HfTi2N4 (space group C2/c); ML-r²SCAN; conduction-band effective mass: 0.69 m_e
Dy2Mn9Zn3Ga12 (space group C222); ML-r²SCAN; ωp: 2.04 eV
Sr2Ti5SiPb2O16 (space group P212121), N on O's site; an ML model of the study of a defect (r²SCAN, against HSE06's band edges) (remark: further charges may be stable); defect formation energy (DFE) with EF at the center of the band gap, under defect-favoring growth conditions: 2.53 eV
Ag(111)/Mo-terminated Mo3Si(001); ML-r²SCAN+rVV10 (remark: this method failed a lab check); reversible work per unit area to separate the interface into two free surfaces: 2.48 J m⁻²
cubic RbHgF3(100) on top of hexagonal K3As(0001); ML-r²SCAN+rVV10 with HSE06 band edges; valence band step from K3As to RbHgF3: -1.83 eV
interface of AlxGa1−xAs (x = 0.3125) with AlAs1−xPx (x = 0.875) on a (001) InP substrate; ML-HSE06 + SOC (remark: this method failed a lab check); conduction band step from Al0.3125Ga0.6875As to AlAs0.125P0.875: -0.22 eV
TiMoF8 (space group P-3); ML-r²SCAN+U (remark: without LO-TO splitting); maximum zone-center phonon frequency (no LO-TO splitting): 717 cm⁻¹
Zr2Se3O (space group Pm, No. 6); ML-r²SCAN+rVV10; formation energy per atom: -2.07 eV/atom
C10H9NO3 (space group P-1, No. 2); ML-HSE; predicted band gap: 3.39 eV
tetragonal ZnSnAs2(110) on top of orthorhombic SrH2(100); ML-r²SCAN+rVV10 with HSE06 band edges; valence band step from SrH2 to ZnSnAs2: 1.97 eV
TaBiNi2O6 (space group C2/m, No. 12), (Bi_Ta + Ta_Bi) defect complex, charge: 0; ML-r²SCAN; formation energy of a close antisite pair: 2.03 eV
Bi2Te3 monolayer in contact with HfSiS; ML-r²SCAN+rVV10; unrelaxed work of adhesion: 0.30 J m⁻²
Sr3GeSe3O (space group R3m); ML-r²SCAN+rVV10; formation energy per atom: -2.04 eV/atom
BiSbTe3 (space group P2/m, No. 10), Te_Bi, in the growth that favours it most; ML-r²SCAN+rVV10 with HSE06 band edges (remark: further charges may be stable); defect formation energy E^f for a mid-gap Fermi level: 0.62 eV
cubic SrPd2(111)/tetragonal SrHCl(001); ML-r²SCAN+rVV10 (remark: this method failed a lab check); work per unit area to separate the interface into two free surfaces: 0.49 J m⁻²
amorphous Si62Sr29Ti4Al5 oxide; ML-r²SCAN (remark: a learned potential made the glass); per-atom formation energy: -3.08 eV/atom